Estimates for ideal, clean interfaces

Crystal  Method  Remark  Work of separation [J/m²]
P63/mmc Tm(0001) on P63/mmc SrCuAs(10-10)  ML-r²SCAN+rVV10  this method failed a lab check: work of separation  2.06
ZrMo2(111) (Fd-3m) on top of Lu(0001) (P63/mmc)  ML-r²SCAN+rVV10  -  4
Re(0001)/TaB(101) (CrB type) stack  ML-r²SCAN+rVV10  this method has passed no lab check, and failed one on pairs that react  5.22
Cr(100) (Im-3m) on top of Mg3P2(110) (Ia-3)  ML-r²SCAN+rVV10  this method failed a lab check: work of separation  1.58
AlTi4N3(0001) (P63/mmc) on top of BaMg2Sb2(0001) (P-3m1)  ML-r²SCAN+rVV10  this method failed a lab check: work of separation  2.16
Pm-3m FeNi3(100) on Pnnm FeP2(101)  ML-r²SCAN+rVV10  this method failed a lab check: work of separation  4.06
Os(0001) on NiSi2(110) (fluorite structure)  ML-r²SCAN+rVV10  this method has passed no lab check, and failed one on pairs that react  4.23
P-6m2 WC(10-10) on P42/mnm TaO2(110)  ML-r²SCAN+rVV10  -  2.65
Re(0001)/In2O3(01−12) (corundum structure) stack  ML-r²SCAN+rVV10  this method failed a lab check: a work of adhesion's change between two substrates  2.24
Ga(111) (Cmce) on top of Au(110) (Fm-3m)  ML-r²SCAN+rVV10  -  2.2
PdGa(100) (P213) on top of V3B4(001) (Immm)  ML-r²SCAN+rVV10  -  3.48
Ni(100) (Fm-3m) on top of Nb3Ge(111) (Pm-3n)  ML-r²SCAN+rVV10  -  3.82
Fm-3m KCl(100) on Fd-3m C(111)  ML-r²SCAN+rVV10  -  0.38
CaWO4(001) (I41/a) on top of LuN(100) (Fm-3m)  ML-r²SCAN+rVV10  -  0.8
SrMg2As2(0001) (P-3m1) on top of Bi2O2Se(103) (I4/mmm)  ML-r²SCAN+rVV10  -  1.06
TiRu(100) (Pm-3m) on top of SiO2(100) (I-42d)  ML-r²SCAN+rVV10  this method failed a lab check: work of separation  3.03